# Predictions of a model fitted to DFT for materials that may not exist (not calculations)

compound; symmetry; theory; bulk modulus B [GPa]
YNa2GaS4; P1; ML-r2SCAN; 39.3
monoclinic HgSr₂S₃; Cc; ML-r2SCAN; 45.5